Calculated results with some random noise added

When an Au–C defect pair (AuSi–CSi) in diamond cubic silicon (space group Fd3̄m) is calculated with approximate HSE06, the Eb (energy cost of separating the pair) for (Au_Si-C_Si)× from Au_Si× + C_Si× is 0.35 eV. When Lu on Hf's site next to W on Hf's site in monoclinic HfO2 (space group P21/c) is calculated with approximate HSE06, the Eb (energy cost of separating the pair) for neutral defects is 3.46 eV. When Hf on Al's site next to a vacancy of Al in theta-Al2O3 (space group C2/m) is calculated with approximate HSE06 (remark: v_Al(-3) may not be converged), the Eb (energy cost of separating the pair) for Fermi level in the middle of the gap is 2.04 eV. When a vacancy–H defect pair (V_Si–Hᵢ) in 3C-silicon carbide is calculated with approximate HSE06 (remark: v_Si–H_i can rearrange into a lower defect; v_Si can rearrange into a lower defect), the Eb (energy cost of separating the pair) for Fermi level in the middle of the gap is 3.9 eV.